Estimates from a network trained on simulations for materials that may not exist (not first-principles results)

Calculations on HgCs4I6 [P4/mnc] with ML-r2SCAN + spin-orbit coupling yield a CB spin splitting of 0 meV.

With ML-r2SCAN + spin-orbit coupling, we obtain for TaNpO6 [C2/m] a CB spin splitting of 0 meV.

Calculations on K3CuBr4 [Pmmn] with ML-r2SCAN + spin-orbit coupling yield a CB spin splitting of 0 meV.

With ML-r2SCAN + spin-orbit coupling, we obtain for Na3MoP2O8 [P-3m1] a CB spin splitting of 0 meV.

With ML-r2SCAN + spin-orbit coupling, we obtain for SrMg2V2O8 [R-3m] a CB spin splitting of 0 meV.

With ML-r2SCAN + spin-orbit coupling, we obtain for WCs2S4 [Pnma] a CB spin splitting of 0 meV.

With ML-r2SCAN + spin-orbit coupling, we obtain for Cs2Ge2Se2S [Pm] a CB spin splitting of 5 meV.

Calculations on SnIF [P4/nmm] with ML-r2SCAN + spin-orbit coupling yield a CB spin splitting of 0 meV.

Calculations on Tl4TeCl2 [I-42d] with ML-r2SCAN + spin-orbit coupling yield a CB spin splitting of 28 meV.

Calculations on RbIF6 [R-3] with ML-r2SCAN + spin-orbit coupling yield a CB spin splitting of 0 meV.

With ML-r2SCAN + spin-orbit coupling, we obtain for orthorhombic perovskite ZnNaF3 a CB spin splitting of 0 meV.

Calculations on Gd6H7BrP3 [P212121] with ML-r2SCAN + spin-orbit coupling yield a CB spin splitting of 2 meV.

Calculations on TlRb2Sb [P21/m] with ML-r2SCAN + spin-orbit coupling yield a CB spin splitting of 0 meV.

Calculations on ordered Sn0.5Ge0.5O [Pnma] with ML-r2SCAN + spin-orbit coupling yield a CB spin splitting of 0 meV.

Calculations on NaSbO3 [C2/m] with ML-r2SCAN + spin-orbit coupling yield a CB spin splitting of 0 meV.

With ML-r2SCAN + spin-orbit coupling, we obtain for Cu5Rb4N2O5Pb [P21/c] a CB spin splitting of 0 meV.

With ML-r2SCAN + spin-orbit coupling, we obtain for K2SnF6 [P-3m1] a CB spin splitting of 0 meV.

With ML-r2SCAN + spin-orbit coupling, we obtain for Y3BO3Se3 [P-1] a CB spin splitting of 0 meV.

With ML-r2SCAN + spin-orbit coupling, we obtain for V2KO5 [P21/c] a CB spin splitting of 0 meV.

Calculations on WMoSn2In4O16 [C2] with ML-r2SCAN + spin-orbit coupling yield a CB spin splitting of 0 meV.

Calculations on YF3 [Cmcm] with ML-r2SCAN + spin-orbit coupling yield a CB spin splitting of 0 meV.

Calculations on BeCs2S2 [Ibam] with ML-r2SCAN + spin-orbit coupling yield a CB spin splitting of 0 meV.

With ML-r2SCAN + spin-orbit coupling, we obtain for WLaN3 [Cmcm] a CB spin splitting of 0 meV.

Calculations on SrSe2O5 [C2/c] with ML-r2SCAN + spin-orbit coupling yield a CB spin splitting of 0 meV.

Calculations on Al6SrBa2Te8O4 [P2/c] with ML-r2SCAN + spin-orbit coupling yield a CB spin splitting of 0 meV.

Calculations on Sr3CdBr8 [C222] with ML-r2SCAN + spin-orbit coupling yield a CB spin splitting of 0 meV.

Calculations on Sr4N2Te [Fd-3m] with ML-r2SCAN + spin-orbit coupling yield a CB spin splitting of 0 meV.

With ML-r2SCAN + spin-orbit coupling, we obtain for C8H6Br3TlO2 [C2/c] a CB spin splitting of 0 meV.

With ML-r2SCAN + spin-orbit coupling, we obtain for Mo6ZrCs8O24 [C2/m] a CB spin splitting of 0 meV.

With ML-r2SCAN + spin-orbit coupling, we obtain for TaH6NO4 [P-1] a CB spin splitting of 0 meV.

Calculations on Nb8Ba5KRbO26 [P2/m] with ML-r2SCAN + spin-orbit coupling yield a CB spin splitting of 0 meV.

With ML-r2SCAN + spin-orbit coupling, we obtain for UK5S5 [C2/m] a CB spin splitting of 0 meV.